Machine-learning estimates, not calculations

P4/mmm FePd(001) on Pm-3m SrTiO3(110) by ML-predicted r2SCAN+rVV10 (remark: this method failed a lab check: work of separation) -> ideal work of separation 1.9 J/m2
hexagonal LaZn₅ (10-10) grown on CsCl-type VTc (110) by ML-predicted r2SCAN+rVV10 -> ideal work of separation 3.42 J/m2
P6/mmm CoSn(10-10) on I4/mmm TiAl3(112) by ML-predicted r2SCAN+rVV10 -> ideal work of separation 3.16 J/m2
P63/mmc Zr(10-11) on Fm-3m SrF2(110) by ML-predicted r2SCAN+rVV10 (remark: this method failed a lab check: work of separation) -> ideal work of separation 0.93 J/m2
Pm-3m ScPt3(100) on P63mc KSnAs(10-10) by ML-predicted r2SCAN+rVV10 (remark: this method failed a lab check: work of separation) -> ideal work of separation 1.87 J/m2
I4/mcm V5Si3(100) on Pnnm PtO2(010) by ML-predicted r2SCAN+rVV10 (remark: this method failed a lab check: work of separation) -> ideal work of separation 4.94 J/m2
hexagonal Zr₃Al₃C₅ (0001) grown on orthorhombic Pd₂B (101) by ML-predicted r2SCAN+rVV10 -> ideal work of separation 3.14 J/m2
cubic CsCl (110) grown on orthorhombic CaZrO₃ (010) by ML-predicted r2SCAN+rVV10 -> ideal work of separation 0.47 J/m2
hexagonal Mo₂GaC (10-10) grown on chalcopyrite AgInTe₂ (110) by ML-predicted r2SCAN+rVV10 (remark: this method failed a lab check: work of separation) -> ideal work of separation 1.02 J/m2
I41/amd Sn(101) on Fm-3m ZrN(100) by ML-predicted r2SCAN+rVV10 -> ideal work of separation 1.39 J/m2
tetragonal ZrS (001) grown on HfO₂ (001) (Pbca) by ML-predicted r2SCAN+rVV10 (remark: this method failed a lab check: work of separation) -> ideal work of separation 1.26 J/m2
tetragonal Mo₅Si₃ (110) grown on cubic LaRh₂ (111) by ML-predicted r2SCAN+rVV10 -> ideal work of separation 3.4 J/m2